Rough figures, taken from calculations and perturbed at random

According to approximate HSE06, the C_O-F_O pair in o-HfO2 (Pca21) (remark: the host may rearrange around C_O–F_O(+7); C_O–F_O(+7) may not be converged; the host may rearrange around C_O–F_O(+5); C_O–F_O(+5) may not be converged) has a transition level above valence band (+7/+5) of 2.1 eV.